Task: estimate the ML-r²SCAN and r²SCAN+rVV10 result for RbScTeS [R-3m].
Answer: static k value 14

Q: What does ML-r²SCAN with hybrid band edges give for the 1L WSe2/a-B0.7Si0.3ON0.43 interface (remark: a learned potential made the glass; this method failed a lab check)?
A: The conduction-band offset ΔEc (B0.7Si0.3O1N0.43 relative to WSe2) is 2.4 eV.

Q: What does ML-DFT (r2SCAN) give for tetragonal Ti8PtCu3 [No. 123]?
A: The predicted VBM–CBM gap is 0.0 eV.

Q: What does ML-DFT (r2SCAN) give for monoclinic Ba2SnF8 [No. 12]?
A: The electron band mass is 0.8 m0.

Task: estimate the ML-r²SCAN+rVV10 result for the point defect V_S (q = 0) in orthorhombic BaZnS2 [No. 62] (S-rich chemical potentials).
Answer: ΔEf 3.4 eV

Task: estimate the ML-r²SCAN with HSE06 band edges result for Al on Mg's site in Mg2HgS3 [Fdd2] (remark: further charges may be stable).
Answer: (0/+1) CTL above the VBM 2.7 eV

Q: What does ML-r²SCAN+rVV10 with HSE06 band edges give for hcp Lu(10-10) on a cubic BP(110) substrate (remark: this method failed a lab check)?
A: The barrier height ΦBn is 1.2 eV.

Task: estimate the ML-r²SCAN with HSE06 band edges result for the point defect N_O in rhombohedral AgRhO2 [No. 166] (growth conditions giving the lowest defect formation energy) (remark: further charges may be stable).
Answer: formation energy for EF in the middle of the band gap 2.5 eV

Task: estimate the ML-DFT (r2SCAN) result for NbFeRhGa [F-43m] (remark: without LO-TO splitting).
Answer: highest optical phonon frequency at Γ 240 cm^-1

Q: What does ML-HSE06 + spin-orbit coupling give for the In0.375Ga0.625As0.375Sb0.625/In0.5Al0.5As0.5P0.5 heterojunction, strained to InP (001) (remark: this method failed a lab check)?
A: The conduction band offset (In0.5Al0.5As0.5P0.5 relative to In0.375Ga0.625As0.375Sb0.625) is 0.3 eV.

Task: estimate the ML-r²SCAN+rVV10 with HSE06 band edges result for Fm-3m NbN(100) on Pna21 BeSiN2(010), fit 2 (remark: this method failed a lab check).
Answer: barrier height ΦBn 3.5 eV

Q: What does ML-DFT (r2SCAN) give for orthorhombic Sr3Tl5 [No. 63]?
A: The r2SCAN plasma frequency is 2.8 eV.

Task: estimate the ML-r²SCAN+U result for tetragonal AlCrSO6 [No. 102] (at 300 kelvin).
Answer: isotopically pure lattice thermal conductivity 32 W/(m·K)

Task: estimate the ML-r²SCAN+rVV10 result for tetragonal Si3Ge(110) [diamond structure (100)] grown on cubic Si(100) (remark: this method failed a lab check).
Answer: W_sep 2.4 J/m²

Task: estimate the ML-RPBE result for the orthorhombic Mg2Mn9Ti7 (0 1 0) surface [No. 65].
Answer: O adsorption energy (RPBE) -1.9 eV

Task: estimate the ML-r²SCAN with HSE06 band edges result for N on O's site in NaPO3 [P-1] (remark: further charges may be stable).
Answer: (-1/0) CTL above the VBM 2.6 eV